compound & space group & case & functional & work function Φ [eV] \\
\hline
Fe2C & P-31m & (10-10) surface & ML-DFT (r2SCAN) & 4.11 \\